Estimated by a model fitted to DFT

Formula & Functional & Remark & W$_{sep}$ [J/m²] \\
\hline
orthorhombic Cu$_{3}$Al(100)/rhombohedral Ca$_{2}$PI(0001) interface & ML-predicted r²SCAN+rVV10 & this method failed a lab check: work of separation & 0.22 \\
rhombohedral CaSnO$_{3}$(10$\bar{1}$4)/orthorhombic LaGaO$_{3}$(001) interface & ML-predicted r²SCAN+rVV10 & - & 2.02 \\
Pm-3m ZrRu(100) on Fd-3m Fe3O4(100) & ML-predicted r²SCAN+rVV10 & - & 3.61 \\
rhombohedral ZnTiO$_{3}$(10$\bar{1}$4)/monoclinic NdCuS$_{2}$(001) interface & ML-predicted r²SCAN+rVV10 & - & 0.86 \\
V$_{2}$C(111) (ζ-Fe2N structure) with a Ti(0001) overlayer & ML-predicted r²SCAN+rVV10 & this method has passed no lab check, and failed one on pairs that react & 4.57 \\
TiSi$_{2}$(001) (Fddd)/cubic BaMoO$_{3}$(100) interface & ML-predicted r²SCAN+rVV10 & - & 2.63 \\
orthorhombic Cu$_{2}$SnTe$_{3}$(010)/cubic Al(111) interface & ML-predicted r²SCAN+rVV10 & - & 0.89 \\
Fm-3m Al(100) on P63/mmc Nb2AlC(0001) & ML-predicted r²SCAN+rVV10 & - & 4.28 \\